crystal, method, remark, Schottky barrier to the conduction band [eV]
Y5Si3/diamond(001) contact, ML-r2SCAN with HSE06 band edges, this method failed a lab check, 4.24
RhSn on AlP(001), ML-r2SCAN with HSE06 band edges, this method failed a lab check, 0.82